Estimates from a network trained on simulations

C8H16I2O8Te2 (P-1) by ML-r2SCAN+rVV10 => valence-band separation Ev1 − Ev2 0.080 eV
Rb3RhF6 (I4/m) by ML-r2SCAN+U shifted to the HSE06 gap => lowest photon energy with direct absorption coefficient α_dir ≥ 10 μm⁻¹ 7.57 eV
Ti2CrAuC (P4/mmm) by ML-r2SCAN => spectral reflectance R(λ) at 650 nm 50.2 %
GaVO4 (C2/m) by ML-r2SCAN => predicted direct band gap 2.60 eV
CsTaO(OH)4 (P-1) by ML-r2SCAN => density of states effective mass of holes 13.8 m0
SrMoSe4 (I41/amd) by ML-r2SCAN => largest frequency gap in the phonon band structure 131 cm⁻¹
Yb5Zr6Ge5Rh9 (P4_2/mmc) by ML-r2SCAN => ε″ (interband, 1.25 eV) 24.9
BeMgSn2As4 (I-42m) by ML-r2SCAN shifted to the HSE06 gap => predicted absorption edge offset above Eg 0.079 eV
Al0.4375Ga0.5625As/In0.0625Ga0.9375As0.8125P0.1875 on GaAs(001) by ML-HSE06+SOC => predicted band gap of the first layer 1.93 eV
Na3AlMo2O6(AsO4)2 (P-1) by ML-r2SCAN shifted to the HSE06 gap => long-wavelength Δn 0.131
Sc5Si3C (P6_3/mcm) by ML-r2SCAN => average imaginary part of the interband relative permittivity (800–2500 nm) 23.9
Hf4AuCuN2 (P-6m2) by ML-r2SCAN => elastic constant C12 110 GPa